Estimates, from a fitted model

compound | ML-estimated Debye temperature [K]
Co2P2Tm, 437
Pt12ReYb6, 208
LaRh3Sn, 258
SrAl0.46Sn0.54Ge (P-6m2, No. 187), 248
C20H20Se4Sn, 219
AuPd3Te2, 176
As7Fe12Y2, 348
HoNaO4Si (Pnma, No. 62), 478